Estimated by a model fitted to DFT

Task: estimate the ML-predicted HSE06 hybrid DFT result for Al on Ga's site next to Re on Ga's site in wurtzite GaN (P63mc) (remark: shallow levels aren't counted).
Answer: transition level ε(+1/0) measured from the VBM 2.53 eV

Task: estimate the ML-HSE06 hybrid DFT result for O on Al's site next to interstitial O in α-Al2O3 (R-3c) (remark: shallow levels aren't counted).
Answer: transition level ε(+1/0) measured from the VBM 2.64 eV

Task: estimate the ML-HSE06 hybrid DFT result for a pair made of La on the Hf site and B on the Hf site (La_Hf–B_Hf) in monoclinic hafnium oxide (P21/c) (remark: shallow levels aren't counted).
Answer: transition level ε(0/−1) measured from the VBM 1.45 eV

Q: What does surrogate HSE06 hybrid DFT give for Ag on In's site next to C on In's site in bixbyite In2O3 (Ia-3) (remark: shallow levels aren't counted)?
A: The transition level ε(0/−1) measured from the VBM is 1.41 eV.

Q: What does surrogate HSE06 hybrid DFT give for a pair made of a H interstitial and a B substitutional (H_i–B_C) in diamond (carbon) (remark: shallow levels aren't counted)?
A: The transition level ε(−1/−2) measured from the VBM is 5.05 eV.

Q: What does ML-predicted HSE06 hybrid DFT give for a pair made of a Li interstitial and a H interstitial (Li_i–H_i) in β-silicon nitride (remark: shallow levels aren't counted)?
A: The transition level ε(0/−2) measured from the VBM is 5.43 eV.

Q: What does ML-predicted HSE06 hybrid DFT give for a pair made of Ti on the Si site and Sb on the C site (Ti_Si–Sb_C) in 4H-silicon carbide (P63mc) (remark: shallow levels aren't counted)?
A: The transition level ε(+1/0) measured from the VBM is 2.39 eV.

Q: What does surrogate HSE06 hybrid DFT give for Hf on Ga's site next to I on O's site in beta-Ga2O3 (C2/m) (remark: shallow levels aren't counted)?
A: The transition level ε(+4/+3) measured from the VBM is 0.32 eV.

Q: What does ML-predicted HSE06 hybrid DFT give for S on O's site next to interstitial Be in monoclinic ZrO2 (P21/c) (remark: shallow levels aren't counted)?
A: The transition level ε(+6/+4) measured from the VBM is 1.11 eV.

Task: estimate the surrogate HSE06 hybrid DFT result for a pair made of a Co interstitial and Al on the Mg site (Co_i–Al_Mg) in periclase (magnesium oxide) (remark: shallow levels aren't counted).
Answer: transition level ε(+4/+3) measured from the VBM 0.62 eV

Q: What does ML-predicted HSE06 hybrid DFT give for C on Si's site next to interstitial Li in alpha-quartz SiO2 (P3221) (remark: shallow levels aren't counted)?
A: The transition level ε(+1/0) measured from the VBM is 5.77 eV.

Task: estimate the estimated HSE06 hybrid DFT result for B on Ge's site next to interstitial Mn in diamond-cubic Ge (Fd-3m) (remark: shallow levels aren't counted).
Answer: transition level ε(+1/0) measured from the VBM 0.47 eV

Q: What does ML-predicted HSE06 hybrid DFT give for a pair made of As on the O site and Al on the Zr site (As_O–Al_Zr) in zirconium silicate (ZrSiO4) (I41/amd) (remark: shallow levels aren't counted)?
A: The transition level ε(+2/+1) measured from the VBM is 2.45 eV.

Q: What does ML-predicted HSE06 hybrid DFT give for a pair made of a Ga-site vacancy and Y on the In site (V_Ga–Y_In) in CuAu-I ordered In0.5Ga0.5As (an ordered alloy) (remark: shallow levels aren't counted)?
A: The transition level ε(−1/−2) measured from the VBM is 0.34 eV.

Q: What does surrogate HSE06 hybrid DFT give for a pair made of a Co interstitial and As on the O site (Co_i–As_O) in hexagonal lanthanum oxide (remark: shallow levels aren't counted)?
A: The transition level ε(+7/+5) measured from the VBM is 1.36 eV.

Task: estimate the estimated HSE06 hybrid DFT result for a pair made of a H interstitial and W on the Cd site (H_i–W_Cd) in zinc-blende cadmium telluride (F-43m) (remark: shallow levels aren't counted).
Answer: transition level ε(+3/+2) measured from the VBM 0.24 eV

Task: estimate the surrogate HSE06 hybrid DFT result for a pair made of Zr on the Y site and Ni on the Y site (Zr_Y–Ni_Y) in cubic yttrium oxide (Ia-3) (remark: shallow levels aren't counted).
Answer: transition level ε(+2/+1) measured from the VBM 0.68 eV

Task: estimate the ML-HSE06 hybrid DFT result for a pair made of F on the Se site and F on the Se site (F_Se–F_Se) in 2H-tungsten diselenide (P63/mmc) (remark: shallow levels aren't counted).
Answer: transition level ε(+2/+1) measured from the VBM 0.5 eV

Task: estimate the surrogate HSE06 hybrid DFT result for a pair made of a Sn-site vacancy and Ag on the Sn site (V_Sn–Ag_Sn) in rutile tin dioxide (remark: shallow levels aren't counted).
Answer: transition level ε(−2/−3) measured from the VBM 2.16 eV

Task: estimate the ML-estimated HSE06 hybrid DFT result for a pair made of Re on the B site and Be on the B site (Re_B–Be_B) in h-boron nitride (P63/mmc) (remark: shallow levels aren't counted).
Answer: transition level ε(0/−1) measured from the VBM 4.08 eV

Task: estimate the ML-HSE06 hybrid DFT result for a pair made of Zr on the Al site and C on the Al site (Zr_Al–C_Al) in w-aluminum nitride (remark: shallow levels aren't counted).
Answer: transition level ε(+2/+1) measured from the VBM 3.22 eV

Task: estimate the ML-predicted HSE06 hybrid DFT result for a pair made of a Mn interstitial and W on the Hf site (Mn_i–W_Hf) in ordered Hf0.5Zr0.5O2 (Pc) (an ordered alloy) (remark: shallow levels aren't counted).
Answer: transition level ε(−4/−5) measured from the VBM 5.48 eV

Q: What does estimated HSE06 hybrid DFT give for a pair made of a Be interstitial and a Be interstitial (Be_i–Be_i) in zinc-blende indium phosphide (F-43m) (remark: shallow levels aren't counted)?
A: The transition level ε(+2/+1) measured from the VBM is 1.35 eV.

Q: What does estimated HSE06 hybrid DFT give for a pair made of Y on the Ca site and Al on the Ca site (Y_Ca–Al_Ca) in calcium fluoride (CaF2) (Fm-3m) (remark: shallow levels aren't counted)?
A: The transition level ε(0/−2) measured from the VBM is 9.17 eV.

Q: What does ML-HSE06 hybrid DFT give for Ge on Zn's site next to In on Zn's site in wurtzite ZnO (P63mc) (remark: shallow levels aren't counted)?
A: The transition level ε(+3/+2) measured from the VBM is 1.89 eV.

Task: estimate the estimated HSE06 hybrid DFT result for a pair made of Nb on the Be site and Mg on the Be site (Nb_Be–Mg_Be) in wurtzite beryllium oxide (remark: shallow levels aren't counted).
Answer: transition level ε(+3/+2) measured from the VBM 2.45 eV